Values estimated by a neural network (not simulated directly):

Formula & Symmetry & Case & Method & Remark & Result \\
\hline
a-Ho₀.₇Dy₀.₃O₁.₅ on GaN & - & - & ML-r²SCAN with hybrid band edges & a learned potential made the glass; this method failed a lab check; 4f levels left out & conduction band offset (CBO, Ho₀.₇Dy₀.₃O₁.₅ minus GaN) 1.26 eV \\
P4₁2₁2 TeO₂(101)/Pna2₁ MgPbN₂(100) interface & - & - & ML-r²SCAN+rVV10 & this method failed a lab check & W_sep 1.43 J m-2 \\
Th₂TcFe & P2₁ & - & ML-DFT (r2SCAN) & - & plasma energy ħω_p 2.34 eV \\
Na₃ScNb₂O₈ & P3̄m1 & - & ML-DFT (r2SCAN) & - & effective mass of electrons 1.36 m_0 \\
KAg(MgO₄)₂ & P1̄ & - & ML-DFT (r2SCAN) & - & effective mass of electrons 4.9 m_0 \\
amorphous La60Pb32Zr8 oxide & - & - & ML-r²SCAN+rVV10 & a learned potential made the glass & formation energy -2.97 eV/atom \\
MnZrSe₃ & Fddd & Zr monovacancy, in the growth limit that most favours this defect & ML-r²SCAN+rVV10 with HSE06 band edges & further charges may be stable & defect formation energy at mid-gap 1.54 eV \\
R3̄ Zn₂SiO₄(112̄0)/Cmcm YGe₃(001) interface & - & - & ML-r²SCAN+rVV10 & this method failed a lab check & W_sep 1.64 J m-2 \\
ZrN(100)/monolayer GaTe junction & - & - & ML-r²SCAN+rVV10 & - & unrelaxed separation energy per unit area 1.00 J m-2 \\
glassy Ti₀.₅₇Si₀.₃₂La₀.₁₁O₁.₀₁N₀.₆₂ & - & - & ML-hybrid DFT (HSE06) & a learned potential made the glass & predicted band gap including tail states 3.04 eV \\
CrI₄ & I4/m & iodine–chromium anti-site defect pair, charge: 0 & ML-DFT (r2SCAN) & - & antisite pair formation energy (nearby sites) 2.52 eV \\
Ru(112̄0)/monolayer PtSe₂ junction & - & - & ML-r²SCAN+rVV10 with HSE06 band edges & this method failed a lab check & barrier height ΦBn 1.53 eV \\